Machine-learning estimates for real and hypothetical materials (not first-principles results):

Zirconium-site niobium (NbZr) in Sr$_7$Zr(BO$_3$)$_6$ (R$\bar{3}$, #148) was studied in ML-HSE06 hybrid DFT (remark: further charges may be stable), where its (+1/0) charge transition level above the VBM equals 3.15 eV.

Within ML-r2SCAN meta-GGA, the (131) face of La$_9$B$_3$C$_6$I$_5$ (Cmcm, #63) is found to have a WF of 2.42 eV.

Within ML-r²SCAN+rVV10, Ag2Ge2O5·10H2O (Cc) is found to have a predicted E$_g$ of 2.76 eV.

The (11$\bar{2}$0) face of Zr$_9$C$_7$N$_2$ (P$\bar{3}$1m, #162) was studied in ML-BEEF-vdW, on RPBE's structures, where its adsorption energy ΔE_O calculated with the BEEF-vdW functional equals -1.29 eV.

MgAgCuZn$_2$As$_3$ (Pmm2, #25) was studied in ML-r²SCAN+rVV10, where its predicted E$_g$ equals 0.00 eV.

The (0001) face of A-type scandium oxide (from the bulk band edges) was studied in ML-HSE06 hybrid DFT, where its ionization potential equals 7.81 eV.

Within ML-DFT (PBEsol), the (212) face of Mg$_{13}$Ga$_{11}$P$_{12}$ (P1, #1) is found to have an E$_{surf}$ of 0.70 J/m2.

BaLu$_2$BePO$_6$F$_3$ (P2$_1$/c, #14) was studied in ML-r2SCAN meta-GGA (remark: without LO-TO splitting), where its highest optical phonon frequency at Γ equals 1164 cm-1.

Within ML-HSE06 hybrid DFT, ordered AgGa$_{0.5}$Al$_{0.5}$O$_2$ (C2/m, #12) is found to have a predicted E$_g$ of 2.44 eV.

Cu$_2$HgSnSe$_3$S (Cm, #8) was studied in ML-r2SCAN meta-GGA, where its incompressibility equals 62 GPa.

Within ML-HSE06 hybrid DFT, Nd$_3$Ga$_5$O$_{12}$ (I4/mmm, #139) is found to have an E$_{form}$ of -2.58 eV/atom.

the Cu host with Sc solute at T = 450 K was studied in ML-r2SCAN meta-GGA, where its Gibbs free energy of grain boundary segregation equals -0.86 eV.

Within ML-RPBE, the (10-11) surface of Rh3GaSn2 (P6/mmm) is found to have an E$_{ads}$ of CO (RPBE) of -1.43 eV.

a NbC (100) contact to ML BiOCl was studied in ML-r²SCAN+rVV10, where its rigid work of separation equals 0.46 J/m2.

Mg2CdSSe2 (Cmc21) was studied in ML-r²SCAN+rVV10, where its lattice contribution to the thermal conductivity at 300 K (directional average, single isotope per element, r2SCAN + BTE) equals 5.9 W/mK.

Within ML-r2SCAN meta-GGA, a largely disordered Au$_3$Lu/amorphous ZrO$_2$ stack (remark: a learned potential made the glass; this method failed a lab check) is found to have an effective work function (EWF) of 3.92 eV.

a-W$_{0.52}$Ta$_{0.4}$Ti$_{0.08}$O$_{2.72}$ was studied in ML-r²SCAN with HSE06's shift (remark: a learned potential made the glass; this method failed a lab check), where its predicted Tauc gap equals 4.08 eV.

Within ML-r²SCAN and r²SCAN+rVV10, SrZn$_2$As$_2$ (P$\bar{3}$m1, #164) is found to have a static k value of 17.5.

Calcium on the tungsten site (CaW) in CaWSbO$_6$ (C2/c, #15) (in the growth that favours it most) was studied in ML-r²SCAN with HSE06 band edges (remark: further charges may be stable), where its midgap formation energy equals 3.25 eV.

La4AlZnRh (P4/nmm) was studied in ML-r2SCAN meta-GGA, where its ω$_p$ equals 3.04 eV.

Within ML-r²SCAN+rVV10, cubic Ir (111)/rhombohedral AlF$_3$ (11$\bar{2}$0) (remark: this method failed a lab check) is found to have a W$_{sep}$ of 0.47 J/m2.

Within ML-HSE06 hybrid DFT, amorphous As37Te55Se8 (remark: a learned potential made the glass) is found to have a predicted band gap excluding tail states of 1.37 eV.

Within ML-r²SCAN+rVV10, Na$_2$TlAs (Fm$\bar{3}$m, #225) is found to have an effective hole mass of 0.186 m₀.

R-3m NiBr2(0001) on P63/mmc LaSeF(0001) was studied in ML-r²SCAN+rVV10 with HSE06 band edges, where its valence-band offset (film minus the substrate) equals -2.12 eV.